We note that LaGaN2 has an ML-estimated high-frequency dielectric constant of 6.0.